Values estimated by a neural network for known or invented materials

At the ML-r²SCAN level, a neutral vacant F site (Va_F) in Cd₂FN [No. 227] (fluorine chemical potential at its upper limit) shows a formation energy of 3.58 eV.
At the ML-r2SCAN+rVV10 level, amorphous In₃₆Si₂Zn₂O₆₀ (remark: a learned potential made the glass) shows a Young's modulus (Y) of 106 GPa.
According to ML-r²SCAN, the (110) facet of HfMn₄Nb [No. 216] has a work function φ of 4.05 eV.
According to ML-r2SCAN, quasi-harmonic to first order, ErGa₆Mg₃Pd₃ [No. 71] has a r²SCAN orientation-averaged coefficient of linear thermal expansion at 300 K of 15.7 ppm/°C.
According to ML-HSE06, ordered Zr₀.₂₅Ti₀.₇₅Sn [No. 6] has an estimated band-gap energy of 0.00 eV.
According to ML-HSE06, amorphous Sb65Al23Sc12 oxynitride with 30% N (remark: a learned potential made the glass) has an estimated band gap including tail states of 2.86 eV.
According to ML-DD-RSH-CAM with spin-orbit coupling, Bi₄O₁₁SSn₄ [No. 2] has an estimated band-gap energy of 2.00 eV.
At the ML-r2SCAN+rVV10 with HSE06 band edges level, K(110) on PbF2(110) (fluorite structure) shows an electron injection barrier of 1.11 eV.